Predictions of a model fitted to DFT for possibly hypothetical materials (not calculations).

Hf<sub>15</sub>SrGe<sub>16</sub> (Cm) | ML-r²SCAN | bulk modulus: 122 GPa
ZrV(PO4)3 (R-3) | ML-r²SCAN | bulk modulus: 57 GPa
In<sub>3</sub>La<sub>5</sub>O (I4/mcm) | ML-r²SCAN | bulk modulus: 48.2 GPa
SrTi4Pt (Cmmm) | ML-r²SCAN | bulk modulus: 84 GPa
AlSnSb<sub>2</sub>Pd<sub>2</sub> (P3) | ML-PBEsol | bulk modulus: 96 GPa
Ag1 N3 Sc4 (P63/mmc) | ML-r²SCAN | bulk modulus: 146 GPa
Rh<sub>7</sub>Zn<sub>10</sub>VSr<sub>6</sub> (P6<sub>3</sub>/mmc) | ML-r²SCAN | bulk modulus: 74 GPa
Ag<sub>6</sub>ScO<sub>12</sub> (R-3) | ML-r²SCAN | bulk modulus: 123 GPa